ML estimates (not first-principles results)

| formula | symmetry | method | remark | estimated band gap [eV] |
|---|---|---|---|---|
| Nd3Bi5Sc7IrO24 | P1 | ML-DFT-HSE06 | 4f levels left out | 3.1 |
| LiBiIn4S8 | R3m | ML-DD-r2SCANH with spin-orbit coupling | - | 1.1 |
| ZrMgBr6 | P-31m | ML-DFT-HSE06 | - | 3.5 |
| Ba2YbTe3 | P-3m1 | ML-DFT-HSE06 | - | 1.4 |
| ZnInGaTe2S2 | I-4 | ML-DFT-HSE06 | - | 2.1 |
| Cs3Cd2SbO6 | Pmm2 | ML-DFT-HSE06 | - | 2.8 |
| BaMgTeS | P63mc | ML-DFT-HSE06 | - | 2.6 |
| Fr2EuCl4 | I4/mmm | ML-DFT-HSE06 | - | 2.6 |
| ordered P2Te1.5Se1.5 | Cm | ML-DFT-HSE06 | - | 0.6 |
| stannous chloride (SnCl2) | C2/c | ML-DFT-HSE06 | - | 3.3 |
| K8Li5Cu3Te8 | P222 | ML-HSE06+D3 | - | 2.3 |
| C11H20Cl3InN2 | P-1 | ML-DFT-HSE06 | - | 5.1 |
| K2Na2ScBi3O8 | R-3m | ML-DFT-HSE06 | - | 3.2 |
| C16H16ClNO3 | P21 | ML-DFT-HSE06 | - | 4.2 |
| LiAuI4 | P21/c | ML-DFT-HSE06 | - | 1.2 |
| Ba2InSn | R3m | ML-DFT-HSE06 | - | 0.0 |